compound	symmetry	functional	wavenumber of the most intense infrared band [cm^-1]
MnY₂Se₄	Fd3̄m, #227	ML-r2SCAN+rVV10 and PBEsol+U	159